Estimates, from a fitted model

# ML-estimated melting point [K]; ML-estimated modulus of compression [GPa]; ML-estimated Debye temperature [K]; ML-estimated room-temperature thermal conductivity [W/(m K)]; ML-estimated enthalpy of formation [eV/atom]
OsAlCr4S8 is 1600 100 372 3.12 -0.90
K3DyCl6 (Fm-3m) is 1000 17 193 1.22 -2.42
Y2S17 is 620 15 219 1.70 -0.65
BaIn2 is 1200 33 193 2.73 -0.50
Hf5In3 is 1900 110 226 5.8 -0.30
WRe2O6 is 1800 260 458 9.5 -1.72
NiB3 is 1600 230 815 43.1 -0.13